In place of calculations or measurements, all entries below give a machine-learned model's estimate of what the named method would yield. Some random noise has been added.

The interfacial segregation energy (energy at the preferred interface site, taking the semiconductor interior as zero) obtained with ML-estimated DFT-r2SCAN for As on a host lattice site at the interface that Ge (111) forms with ZrGe (remark: an idealized interface) is about -1.0 eV.
The ML-estimated DFT-r2SCAN value of the best-site segregation energy for a single C interstitial at the buried interface of ZrGe2 (C49)-covered SiGe (110) (remark: an idealized interface) is about -2.6 eV.
For Se occupying one Si site located at the Si (100)/HfNi2Si2 (relaxed from COD 1539240) boundary (remark: an idealized interface), the best-site segregation energy (interface minus semiconductor interior) expected from ML-estimated DFT-r2SCAN is -1.9 eV.
The segregation energy (negative when the best interface site is more stable than a site inside the semiconductor) for the PtGe/Si (111) interface with Sb on the Si sublattice (remark: an idealized interface), according to ML-estimated DFT-r2SCAN, is -0.4 eV.
System: Hf at an interstitial site at the W/SiGe (100) interface (remark: an idealized interface); functional: ML-estimated DFT-r2SCAN; segregation energy (negative when the best interface site is more stable than a site inside the semiconductor): -3.21 eV.
ML-estimated DFT-r2SCAN best-site segregation energy (interface minus semiconductor interior) for the H interstitial at the Si (110) face beneath a layer of Re (remark: an idealized interface): about -1.1 eV.
We report the ML-estimated DFT-r2SCAN bulk-to-interface transfer energy (dopant energy at the best interface site minus that in the semiconductor) for Se substituting for Si where CaAl2 meets Si (111) (remark: an idealized interface) as -1.8 eV.
In ML-estimated DFT-r2SCAN, the segregation energy per atom (most stable interface position minus a position inside the semiconductor) associated with a substitutional Te atom at the interface of Zr6FeAl2 (relaxed from COD 8104156) on Si (100) (remark: an idealized interface) is -3.1 eV.
Going by ML-estimated DFT-r2SCAN, the segregation energy (minimum dopant energy over interface sites minus its energy within the semiconductor) for the W/Ge (110) interface with the Pd interstitial (remark: an idealized interface) should be -2.1 eV.
Property: energy of segregation (dopant at the optimal interface site minus dopant in the semiconductor); system: the Cr interstitial at the interface between YGe and Si (100) (remark: an idealized interface); ML-estimated DFT-r2SCAN value: -1.3 eV.
ML-estimated DFT-r2SCAN predicts the interface segregation energy (referenced to the dopant inside the semiconductor, negative if the best interface site attracts it) for BaGe on Si (111) with an interstitial Li atom at the interface (remark: an idealized interface) to be -0.17 eV.
For a system consisting of Ga on a host lattice site at the boundary between Si (111) and a film of PtGa2 (fluorite type) (remark: an idealized interface), the ML-estimated DFT-r2SCAN dopant segregation energy (best interface site relative to the semiconductor interior, negative if the interface is preferred) is about -0.58 eV.
This section concerns interstitial Ti placed at the V2C-on-Si (100) interface (remark: an idealized interface), whose best-site segregation energy in ML-estimated DFT-r2SCAN is -1.97 eV.
